These calculated values have been blurred a little, so none is exact

## wurtzite AlN (space group P63mc), Be at a site normally held by Al paired with a single Y atom replacing Al at nearest-neighbour distance
approximate HSE06 results
energy gain upon Be_Al(0) + Y_Al(0) → Be_Al–Y_Al(0): 0.24 eV

## InGaZnO4 (space group P2/m), O interstitial beside substitutional W on the In sublattice, an ordered alloy
approximate HSE06 results
remark: the host may rearrange around W_In–O_i(0)
neutral binding energy: 2.25 eV

## Cu2O (space group Pn-3m), interstitial H next to substitutional Zn on the Cu site
approximate HSE06 results
binding energy (positive if they attract) (Zn_Cu(+1) + H_i(+1) → Zn_Cu–H_i(+2)): -0.09 eV

## hexagonal GeO2, vacant Ge site next to F occupying one O site
approximate HSE06 results
remark: a lower state of F_O–v_Ge(+2) may be missing; F_O–v_Ge(+1) can rearrange into a lower defect; F_O–v_Ge can rearrange into a lower defect
transition level above valence band (+2/+1): 1.82 eV

## diamond-cubic Ge (space group Fd-3m), Sb at a site normally held by Ge with an extra O atom between lattice sites as its nearest neighbour
approximate HSE06 results
binding energy with pair and constituents neutral: 0.28 eV

## fluorite CaF2, vacancy of Ca next to interstitial H
approximate HSE06 results
binding energy of the complex formed via v_Ca(-1) + H_i(+1) → v_Ca–H_i(0): 1.94 eV

## beta-Ga2O3 (space group C2/m), 1NN complex of substitutional Ca on the Ga site with the In_Ga substitutional defect
approximate HSE06 results
charge-conserving binding energy for Ca_Ga(0) + In_Ga(0) → Ca_Ga–In_Ga(0): 0.21 eV

## Au (space group Fm-3m), Co migration by the vacancy mechanism, fcc, on Au's site, paired with a vacancy of Au
approximate r2SCAN results
diffusion barrier (in all three dimensions): 0.91 eV

## wurtzite GaN (space group P63mc), complex of C replacing a Ga atom and Li on the Ga site
approximate HSE06 results
binding energy of the 0 complex: 1.94 eV

## bixbyite In2O3 (space group Ia-3), V_In vacancy
approximate HSE06 results
thermodynamic 0/-3 level above the valence band: 1.99 eV

## HfZrO4 (space group Pc), Al on the Hf site, an ordered alloy
approximate HSE06 results
ε(0/-1) above the valence band maximum: 1.04 eV

## wurtzite ZnO, Cu_Zn substitution
approximate HSE06 results
remark: at or just beyond a band edge in HSE06
0/-1 ionization level above the VBM: 2.3 eV

## silicon, As in place of one Si atom next to Ga in place of one Si atom
approximate HSE06 results
binding energy for E_F pinned at the valence band's top: 0.93 eV

## α-quartz SiO2, Mg at a site normally held by Si immediately neighbouring C substituting for Si
approximate HSE06 results
remark: C_Si–Mg_Si can rearrange into a lower defect
stabilization energy of the pair in C_Si(0) + Mg_Si(-2) → C_Si–Mg_Si(-2): 0.68 eV

## GaSb, P_i^+1, zinc-blende
approximate HSE06 results
migration barrier (in all three dimensions): 0.73 eV

## zinc-blende SiC, substitutional vanadium impurity at the Si site
approximate HSE06 results
transition level ε(0/1−) measured from the VBM: 2.49 eV

## zinc-blende InP (space group F-43m), vacancy on the In sublattice immediately neighbouring S at a site normally held by P
approximate HSE06 results
remark: S_P–v_In(+4) can rearrange into a lower defect; the host may rearrange around S_P–v_In(+4); S_P–v_In(+1) can rearrange into a lower defect; S_P–v_In can rearrange into a lower defect; at or just beyond a band edge in HSE06
+4/+1 level relative to the VBM: -0.48 eV

## zinc-blende GaAs, first-neighbour pair formed by a vacant As site and a single C atom replacing As
approximate HSE06 results
thermodynamic charge transition level (+2/0) from the valence band: 0.03 eV

## sapphire (Al2O3), Mg_Al-Zn_Al complex
approximate HSE06 results
binding energy (attraction positive) for Mg_Al(0) + Zn_Al(0) → Mg_Al–Zn_Al(0): 0.21 eV

## monoclinic HfO2, Ca at a site normally held by Hf in the first coordination shell of F substituting for O
approximate HSE06 results
remark: the host may rearrange around Ca_Hf–F_O(+1)
thermodynamic charge transition level (+1/-1) from the valence band: 1.23 eV

## YOF (space group R-3m), mobile interstitial Li carrying total charge +1, rhombohedral
approximate r2SCAN results
remark: The lowest form's or the saddle's largest moves, in the smaller cell and then in HSE06, add up to over 0.8 Å, so HSE06's value is less sure
migration barrier (within the (0 0 1) plane): 1.97 eV

## MoS2 (space group P63/mmc), Na migration by the interstitial mechanism, bulk 2H, charge +1
approximate HSE06 results
remark: r2SCAN's barrier changed by -0.16 eV from the smaller supercell to the larger, so it may not be converged in the cell's size
long-range migration barrier (within the (0 0 1) plane): 1.07 eV

## β-Si3N4, Si_N substitution next to Ti replacing a Si atom
approximate HSE06 results
stabilization energy of the pair in Si_N(+2) + Ti_Si(0) + h⁺ → Si_N–Ti_Si(+3): 3.12 eV

## wurtzite BeO, vacant O site directly beside F on the O sublattice
approximate HSE06 results
remark: F_O–v_O(-2) has rearranged away from the named sites
binding energy (positive if they attract) (F_O(-1) + v_O(-1) → F_O–v_O(-2)): 1.29 eV